Hf3ZrSi4 (Pm) by ML-GGA-PBEsol => ρ(300 K) 23.1 micro-ohm cm
UTeO6 (Imma) by ML-r2SCAN+U => B$_0$ 99 GPa